# Output of a DFT surrogate for known or invented materials (not calculations)

Calculations on C16H8F2N2O2 (P21/c) with ML-r2SCAN+rVV10 yield a mean electron effective mass of 4.9 m_e.
With ML-r2SCAN meta-GGA, we obtain for NiHgPdO4 (P1) a mean electron effective mass of 1.04 m_e.
Calculations on MnV3Pd6S16 (P21) with ML-r2SCAN+rVV10 yield a mean electron effective mass of 2.28 m_e.
Calculations on KHg2Zn2P3 (R-3m) with ML-r2SCAN meta-GGA yield a mean electron effective mass of 0.110 m_e.
Calculations on La2AgGaSe5 (C2/c) with ML-r2SCAN+rVV10 yield a mean electron effective mass of 0.80 m_e.
With ML-r2SCAN+U, we obtain for Mn2(TeO4)3 (R-3) a mean electron effective mass of 3.1 m_e.
Calculations on K2Zn3O4 (C2/c) with ML-r2SCAN meta-GGA yield a mean electron effective mass of 0.32 m_e.
With ML-r2SCAN+U, we obtain for NiAs2Se7 (C2) a mean electron effective mass of 0.86 m_e.
With ML-r2SCAN+rVV10, we obtain for Ba3Sr3Ca2Sb4O18 (C2/m) a mean electron effective mass of 0.44 m_e.
With ML-r2SCAN+rVV10, we obtain for I12H10F2Se2 (P21) a mean electron effective mass of 1.05 m_e.
Calculations on Li4TcH5 (P1) with ML-r2SCAN meta-GGA yield a mean electron effective mass of 1.17 m_e.
With ML-r2SCAN+rVV10, we obtain for Sr2La2Cu2SnSe8 (P-1) a mean electron effective mass of 0.69 m_e.
Calculations on MgNiMnO(SbO4)2 (Pnma) with ML-r2SCAN+U yield a mean electron effective mass of 1.89 m_e.
With ML-r2SCAN meta-GGA, we obtain for Zn2CdGeTeS3 (Cm) a mean electron effective mass of 0.272 m_e.
With ML-r2SCAN+U, we obtain for BeMnPaO5 (C2/c) a mean electron effective mass of 4.2 m_e.
Calculations on In8TeS7 (Amm2) with ML-r2SCAN+rVV10 yield a mean electron effective mass of 0.29 m_e.